Estimates, from a fitted model

For each compound: ML-estimated formation enthalpy [eV/atom]; ML-estimated hardness [HV]; ML-estimated isotropic shear modulus [GPa]; ML-estimated bulk modulus B [GPa]
Ag2MnTeS6 is -0.28 190 14.2 32
TiPb [P4/mmm] is -0.18 220 36.3 90
K2NbMg6 is 0.06 170 14.4 26
Ca2NbAlSiO8 is -3.3 900 54 110
Fe2S2.95W0.05O19.75H15.5 is -1.3 200 17.3 31
Al3Gd is -0.45 300 48.0 73
ordered Cs0.5K0.5H is -0.29 90 8.6 11
AgO2 is 0.08 420 33.1 79
Co2Ag2SO6 is -1.2 320 27.1 90
LaSb3 is -0.75 190 27.2 51
Sr5Mo3 is 0.21 140 11.1 25
TaN0.833Sb0.147 is -1.0 1800 139 270
YBrO is -3.3 300 27.1 43
Cd3N2 is 0.25 380 41.5 110
Y2Zr2O7 is -3.8 1300 92 170
CsBaF3 is -3.6 90 16.1 37